Calculated results with some random noise added

| formula | symmetry | case | functional | remark | result |
|---|---|---|---|---|---|
| wurtzite AlN | - | Sc_Al substitution next to a N_i interstitial | approximate HSE06 | - | transition level for 0/-1 relative to the VBM 2.55 eV |
| alpha-quartz GeO2 | - | Y atom occupying a Ge site paired with a V_O vacancy | approximate HSE06 | a lower state of Y_Ge–v_O(+2) may be missing | +2/+1 level, VBM-referenced 0.75 eV |
| monoclinic ZrO2 | - | Cl on the O sublattice directly beside Nb occupying one Zr site | approximate HSE06 | - | transition level for +2/+1 relative to the VBM 3.88 eV |
| cubic Sc2O3 | - | single Si atom replacing Sc directly beside a vacancy left by a missing Sc atom | approximate HSE06 | the host may rearrange around Si_Sc–v_Sc(+3); the host may rearrange around Si_Sc–v_Sc(+2) | transition level above valence band (+3/+2) 0.32 eV |
| β-Ga2O3 | - | Ga monovacancy adjacent to substitutional Ca on the Ga site | approximate HSE06 | Ca_Ga–v_Ga(-3) may not be converged; Ca_Ga–v_Ga(-4) may not be converged; Ca_Ga–v_Ga can rearrange into a lower defect | thermodynamic -3/-4 level above the valence band 2.69 eV |
| Ge-I | - | complex of substitutional N on the Ge sublattice and a H_i interstitial | approximate HSE06 | N_Ge–H_i(-1) may not be converged; at or just beyond a band edge in HSE06 | ε(-1/-2) − E_V 0.88 eV |
| polar orthorhombic HfO2 | - | Mg on Hf's site next to Si on Hf's site | approximate HSE06 | - | thermodynamic -2/-3 level above the valence band 4.93 eV |
| HfZrO4 | Pc | Sr on the Hf sublattice with N occupying one O site as its nearest neighbour, an ordered alloy | approximate HSE06 | the host may rearrange around N_O–Sr_Hf(+6); N_O–Sr_Hf(+6) may not be converged; the host may rearrange around N_O–Sr_Hf(+3) | location of ε(+6/+3) above the valence band edge 0.94 eV |
| α-quartz SiO2 | - | B substituting for Si paired with the Al_Si substitutional defect at nearest-neighbour distance | approximate HSE06 | the host may rearrange around Al_Si–B_Si(+1); the host may rearrange around Al_Si–B_Si(0) | transition level above valence band (+1/0) 0.05 eV |
| β-Si3N4 | - | B_Si substitution next to Ti on the Si site | approximate HSE06 | - | transition level above valence band (-1/-2) 4.28 eV |
| CaF2 | Fm-3m | complex of La in place of one Ca atom and an Y atom occupying a Ca site | approximate HSE06 | the host may rearrange around La_Ca–Y_Ca(0); the host may rearrange around La_Ca–Y_Ca(-1) | thermodynamic 0/-1 level above the valence band 8.69 eV |
| α-Al2O3 | - | Si on Al's site next to Zr on Al's site | approximate HSE06 | some electrons of Si_Al–Zr_Al(-3) may be the host's own; some electrons of Si_Al–Zr_Al(-4) may be the host's own | ε(-3/-4) above the valence band maximum 7.53 eV |